Values estimated by a neural network for possibly hypothetical materials (not simulated directly)

ML-r2SCAN+U+rVV10 run on Nb3SeF3Br4 (space group P1) finished: m_e* = 6.1 mₑ